Estimates from a network trained on simulations for known or invented materials (not calculations):

According to ML-r2SCAN+rVV10 with HSE06 band edges, Mg₃P₂(100)/Se(101̄0), coincidence cell 2 has a valence band offset of Mg₃P₂ with respect to Se of -0.50 eV.
According to ML-r2SCAN+rVV10 with HSE06 band edges, monoclinic Al₂O₃(100)/YPtSb(110) has a valence band offset of Al₂O₃ with respect to YPtSb of -4.70 eV.
At the ML-r2SCAN+rVV10 with HSE06 band edges level, B(011̄2)/monoclinic ZrO₂(111̄) shows a valence band offset of B with respect to ZrO₂ of 3.62 eV.
According to ML-r2SCAN+rVV10 with HSE06 band edges, BAs(110)/SnWO₄(010) has a valence band offset of BAs with respect to SnWO₄ of 0.63 eV.
According to ML-r2SCAN+rVV10 with HSE06 band edges, In₄Se₃(100)/Bi₄Si₃O₁₂(100) has a valence band offset of In₄Se₃ with respect to Bi₄Si₃O₁₂ of 2.68 eV.
According to ML-r2SCAN+rVV10 with HSE06 band edges, Nd₂O₃(011̄1)/SiO₂(001) (P4₁2₁2) (remark: 4f levels left out) has a valence band offset of Nd₂O₃ with respect to SiO₂ of 1.77 eV.
At the ML-r2SCAN+rVV10 with HSE06 band edges level, P63/mmc MoS2(0001) on P-4m2 CdZnTe2(100) [zincblende (110)] shows a valence band offset of MoS₂ with respect to CdZnTe₂ of -0.35 eV.
At the ML-r2SCAN+rVV10 with HSE06 band edges level, SrSiO₃(101̄)/CaMg₂N₂(0001) shows a valence band offset of SrSiO₃ with respect to CaMg₂N₂ of -4.16 eV.
At the ML-r2SCAN+rVV10 with HSE06 band edges level, Pn-3m Ag2O(110) on R-3m Bi2Te3(0001), fit 2 shows a valence band offset of Ag₂O with respect to Bi₂Te₃ of 0.27 eV.
At the ML-r2SCAN+rVV10 with HSE06 band edges level, Ca₂Al₂O₅(010)/InP(110) shows a valence band offset of Ca₂Al₂O₅ with respect to InP of -2.11 eV.
According to ML-r2SCAN+rVV10 with HSE06 band edges, CaSnF₆(011̄2)/K₂Te(111) has a valence band offset of CaSnF₆ with respect to K₂Te of -6.67 eV.
At the ML-r2SCAN+rVV10 with HSE06 band edges level, SnS₂(0001)/KDyS₂(101̄4) (remark: 4f levels left out) shows a valence band offset of SnS₂ with respect to KDyS₂ of -1.58 eV.
At the ML-r2SCAN+rVV10 with HSE06 band edges level, Fm-3m Rb2S(111) on Ia-3d Gd3Ga5O12(110) (remark: 4f levels left out) shows a valence band offset of Rb₂S with respect to Gd₃Ga₅O₁₂ of 1.51 eV.
According to ML-r2SCAN+rVV10 with HSE06 band edges, CdCl₂(0001)/tetragonal ZrO₂(100), coincidence cell 2 has a valence band offset of CdCl₂ with respect to ZrO₂ of -2.11 eV.
At the ML-r2SCAN+rVV10 with HSE06 band edges level, InGaAs₂(100) [zincblende (110)]/PbZrO₃(100), coincidence cell 2 shows a valence band offset of InGaAs₂ with respect to PbZrO₃ of 1.12 eV.
At the ML-r2SCAN+rVV10 with HSE06 band edges level, SiO₂(100) (P4₁2₁2)/Cu₃AsS₄(110) shows a valence band offset of SiO₂ with respect to Cu₃AsS₄ of -3.32 eV.
At the ML-r2SCAN+rVV10 with HSE06 band edges level, RbF(100)/Ca₄Al₆O₁₃(100) shows a valence band offset of RbF with respect to Ca₄Al₆O₁₃ of -1.56 eV.
According to ML-r2SCAN+rVV10 with HSE06 band edges, RbHoSe₂(0001)/tetragonal BaTiO₃(110) (remark: 4f levels left out) has a valence band offset of RbHoSe₂ with respect to BaTiO₃ of 3.18 eV.
According to ML-r2SCAN+rVV10 with HSE06 band edges, RbLuSe₂(0001)/MgSiN₂(100), coincidence cell 2 has a valence band offset of RbLuSe₂ with respect to MgSiN₂ of 3.67 eV.
According to ML-r2SCAN+rVV10 with HSE06 band edges, ZrS₂(0001)/SiC(110) (F4̄3m) has a valence band offset of ZrS₂ with respect to SiC of 0.29 eV.
At the ML-r2SCAN+rVV10 with HSE06 band edges level, KMgH₃(110)/BeSe(100) shows a valence band offset of KMgH₃ with respect to BeSe of -1.29 eV.
At the ML-r2SCAN+rVV10 with HSE06 band edges level, InGaP₂(001) [zincblende (100)]/Ca₂Si(001) shows a valence band offset of InGaP₂ with respect to Ca₂Si of -0.70 eV.
At the ML-r2SCAN+rVV10 with HSE06 band edges level, C2/c MgGeO3(11-1) on I-42m Cu2CdGeSe4(001) shows a valence band offset of MgGeO₃ with respect to Cu₂CdGeSe₄ of -2.81 eV.
According to ML-r2SCAN+rVV10 with HSE06 band edges, La₂O₂Te(101)/HoNiSb(110) (remark: 4f levels left out) has a valence band offset of La₂O₂Te with respect to HoNiSb of -1.45 eV.